# Machine-learning estimates for known or invented materials (not simulated directly)

| Formula | Theory | Free energy of grain boundary segregation [eV] |
|---|---|---|
| Sn in Ta at 650 K | ML-DFT (r2SCAN) | -0.44 |